Estimates, from a fitted model

Columns: ML-estimated volume per atom [Å³]; ML-estimated formation enthalpy per atom [eV/atom]; ML-estimated characteristic Debye temperature [kelvin]; ML-estimated modulus of compression [GPa]
TlPdAu₂F₁₁ (thallium palladium gold fluoride), 15.06, -1.35, 169, 20
Li₂NiH₆C₄N₄O₃, 10.83, -0.56, 356, 24
Ga₂V₂H₉NO₁₁, 9.69, -1.50, 408, 44
Rb2LuGe4O10F, 15.56, -2.40, 354, 70
CdH₆SO₇, 9.65, -1.26, 330, 34
PrZn3Si3, 18.15, -0.36, 386, 80
Te₂GeB₂Rh₅ (P4/mbm), 15.04, -0.40, 265, 130
Cs₈Rb₃Sc₃TlBr₂₃, 38.7, -1.98, 130, 14
Bi₆Pd₃SF₃₀, 14.93, -2.13, 200, 31
In-Sn compound InSn₂, 26.7, -0.04, 144, 45
Cd₂P₂H₇NO₁₀, 10.26, -1.54, 351, 43
LiCuPO₄, 10.32, -2.15, 519, 73
RbZrF₅ (rubidium zirconium fluoride), 15.92, -3.79, 257, 28
KNbMoO₆ (potassium niobium molybdenum oxide), 15.10, -2.40, 338, 57
Gd₄N₂Br₃, 22.5, -1.88, 214, 48
K2PdZr4S4N4, 18.03, -1.57, 358, 90
VRhS₄ (vanadium rhodium sulfide), 17.38, -0.75, 321, 59
Co₇O₁₂Sr, 9.43, -1.47, 576, 200
SnH₆In₆Au₂O₄, 15.71, -0.59, 204, 46
SbH₉PtC₃Br₂, 13.76, -0.18, 180, 13
Ca₂Co₂MnHO₉, 11.53, -1.91, 428, 90
Sr₃Ti₂CdO₉ (strontium titanium cadmium oxide), 12.88, -3.06, 440, 140
RbNaLaPS5, 25.9, -1.46, 231, 26
RbInHgSe₃ (rubidium indium mercury selenide), 31.0, -0.77, 140, 22